Task: estimate the ML-r2SCAN result for MgZnCl4 [I41cd] (at 300 K).
Answer: lattice thermal conductivity along [001] 0.77 W/(m K)

Task: estimate the ML-r²SCAN+rVV10 result for LuO₄N [No. 54] (300 K).
Answer: lattice thermal conductivity along [001] 2.23 W/(m K)

Q: What does ML-r²SCAN+U+rVV10 give for Na₂CoAsO₇C [No. 11] (300 K)?
A: The lattice thermal conductivity along [001] is 1.82 W/(m K).

Task: estimate the ML-r2SCAN result for ordered ZnSe₀.₇₅Te₀.₂₅ [No. 160] (300 K).
Answer: lattice thermal conductivity along [001] 10.1 W/(m K)

Task: estimate the ML-r²SCAN+rVV10 result for PtSeS [No. 11] (300 K).
Answer: lattice thermal conductivity along [001] 37 W/(m K)

Task: estimate the ML-r²SCAN+rVV10 result for Mg2ScGa3Te6S2 [I-4] (at 300 K).
Answer: lattice thermal conductivity along [001] 2.46 W/(m K)

Task: estimate the ML-r²SCAN+rVV10 result for Ba4OSe3 [R-3m] (at 300 K).
Answer: lattice thermal conductivity along [001] 1.61 W/(m K)

Q: What does ML-r2SCAN give for Mg2HgCdS4 [Pmn21] (at 300 K)?
A: The lattice thermal conductivity along [001] is 2.65 W/(m K).

Task: estimate the ML-r²SCAN+rVV10 result for Mg₆Zn₂In₃Te₁₁Rh₃ [No. 2] (300 K).
Answer: lattice thermal conductivity along [001] 1.97 W/(m K)

Task: estimate the ML-r²SCAN+rVV10 result for SrLa2Se4 [I-42d] (at 300 K).
Answer: lattice thermal conductivity along [001] 1.80 W/(m K)

Task: estimate the ML-r2SCAN result for ThFr₂F₆ [No. 71] (300 K).
Answer: lattice thermal conductivity along [001] 1.08 W/(m K)

Q: What does ML-r²SCAN+rVV10 give for C₈H₄CuSe₄NiS₄ [No. 131] (300 K)?
A: The lattice thermal conductivity along [001] is 1.55 W/(m K).

Q: What does ML-r2SCAN give for SnCaSiO₅ [No. 8] (300 K)?
A: The lattice thermal conductivity along [001] is 2.61 W/(m K).

Q: What does ML-r²SCAN+rVV10 give for PtSeO [No. 4] (300 K)?
A: The lattice thermal conductivity along [001] is 8.4 W/(m K).

Task: estimate the ML-r2SCAN result for CdEuKO₃ [No. 4] (300 K).
Answer: lattice thermal conductivity along [001] 1.77 W/(m K)

Q: What does ML-r2SCAN give for GaMnTb₃S₇ [No. 157] (300 K)?
A: The lattice thermal conductivity along [001] is 2.04 W/(m K).

Q: What does ML-r²SCAN+U give for ordered Ba₁.₅Sr₀.₅Mn₂O₅ [No. 55] (300 K)?
A: The lattice thermal conductivity along [001] is 5.3 W/(m K).

Task: estimate the ML-r²SCAN+rVV10 result for BeMnNa₂As₂ [No. 2] (300 K).
Answer: lattice thermal conductivity along [001] 2.80 W/(m K)

Task: estimate the ML-r2SCAN result for ZnBeS₂ [No. 122] (300 K).
Answer: lattice thermal conductivity along [001] 22.3 W/(m K)

Task: estimate the ML-r2SCAN result for ScLiCl₄ [No. 88] (300 K).
Answer: lattice thermal conductivity along [001] 1.10 W/(m K)

Q: What does ML-r²SCAN+rVV10 give for Ba₂SiS₄ [No. 11] (300 K)?
A: The lattice thermal conductivity along [001] is 1.39 W/(m K).

Task: estimate the ML-r2SCAN result for RhTbBa₃O₆ [No. 167] (300 K).
Answer: lattice thermal conductivity along [001] 7.4 W/(m K)

Q: What does ML-r2SCAN give for CuNiO2 [Pmna] (at 300 K)?
A: The lattice thermal conductivity along [001] is 26.7 W/(m K).

Q: What does ML-r2SCAN give for ThK₂F₆ [No. 71] (300 K)?
A: The lattice thermal conductivity along [001] is 1.72 W/(m K).